Approximate values: calculated results with some random noise added.

The entry for an yttrium–carbon defect pair (YHf–CO) in baddeleyite-type HfO2 records the approximate hybrid DFT (HSE06) Eb (positive = bound) for EF = Ev + Eg/2 as 1.16 eV.
In approximate hybrid DFT (HSE06), the Eb (positive = bound) for N(O)^{+1} + Zr(In)^{+1} -> (N(O)–Zr(In))^{+2} associated with N on O's site next to Zr on In's site in bixbyite In2O3 (Ia-3) is about 0.1 eV.
The predicted Eb (positive = bound) for C(Al)^{+1} + Hf(Al)^{+1} -> (C(Al)–Hf(Al))^{+2} for C on Al's site next to Hf on Al's site in alpha-Al2O3 (R-3c), using approximate hybrid DFT (HSE06), is 0.5 eV.
The approximate hybrid DFT (HSE06) result for the Eb (positive = bound) for EF = Ev + Eg/2 of a hydrogen–germanium defect pair (H(i)–Ge(Ga)) in wurtzite GaN (P63mc, hexagonal) is about -0.40 eV.
For the Eb (positive = bound) for As(Si)^{-1} + Ga(Si)^{-1} -> (As(Si)–Ga(Si))^{-2} of a gallium–arsenic defect pair (GaSi–AsSi) in low quartz (SiO2), approximate PBE0 yields -0.7 eV.
Result for a vacancy–hafnium defect pair (VSi–HfSi) in beta-Si3N4 (remark: Hf_Si–v_Si(0) can rearrange into a lower defect; the host may rearrange around Hf_Si–v_Si(0); Hf_Si–v_Si can rearrange into a lower defect; v_Si can rearrange into a lower defect), approximate hybrid DFT (HSE06) level, Eb (positive = bound) for p-type limit, EF = Ev: about 2.1 eV.
Checked the approximate PBE0 Eb (positive = bound) for Ca(Hf)^{0} + N(O)^{+3} -> (Ca(Hf)–N(O))^{+3} for Ca on Hf's site next to N on O's site in monoclinic HfO2 (P21/c) (remark: the host may rearrange around Ca_Hf(0); the host may rearrange around N_O(+3)) and got 2.55 eV.
Approximate DFT (r2SCAN) | a tellurium–sulfur defect pair (TeSi–SSi) in diamond cubic Si | Eb (positive = bound) for S(Si)^{+1} + Te(Si)^{+1} -> (S(Si)–Te(Si))^{+2} | 1.5 eV
Next is N on O's site next to Ti on Hf's site in monoclinic HfO2 (P21/c) (remark: the host may rearrange around N_O(+3)), where approximate DFT (r2SCAN) puts the Eb (positive = bound) for N(O)^{+3} + Ti(Hf)^{0} -> (N(O)–Ti(Hf))^{+3} at 1.25 eV.
If you need the Eb (positive = bound) for C(O)^{-2} + Sr(Zr)^{-2} -> (C(O)–Sr(Zr))^{-4} for a strontium–carbon defect pair (SrZr–CO) in baddeleyite (ZrO2), approximate PBE0 gives -1.3 eV.
Q: What is the approximate hybrid DFT (HSE06) Eb (positive = bound) for La(Zr)^{-1} + Si(Hf)^{+1} -> (La(Zr)–Si(Hf))^{0} for a silicon–lanthanum defect pair (SiHf–LaZr) in ordered Hf0.5Zr0.5O2 (Pc, monoclinic, long-range-ordered alloy)? A: about 0.6 eV.
Method: approximate hybrid DFT (HSE06); property: Eb (positive = bound) for V(Cd)^{0} + V(Cd)^{0} -> (V(Cd)–V(Cd))^{0}; structure: a cadmium divacancy (VCd–VCd) in zinc-blende CdTe (remark: v_Cd–v_Cd(0) can rearrange into a lower defect; the host may rearrange around v_Cd–v_Cd(0); v_Cd–v_Cd can rearrange into a lower defect); value: 1.2 eV.
For a vacancy of Hf next to a vacancy of O in HfZrO4 (Pc, an ordered alloy) (remark: the host may rearrange around v_Hf–v_O(+2); a lower state of v_Hf–v_O(+2) may be missing; v_Hf(0) can rearrange into a lower defect; the host may rearrange around v_Hf(0); v_Hf can rearrange into a lower defect), the approximate hybrid DFT (HSE06) Eb (positive = bound) for V(Hf)^{0} + V(O)^{+2} -> (V(Hf)–V(O))^{+2} is about 1.44 eV.
Applied to a magnesium–magnesium defect pair (MgAl–MgAl) in theta-Al2O3, approximate hybrid DFT (HSE06) gives the Eb (positive = bound) for p-type limit, EF = Ev as about 0.06 eV.
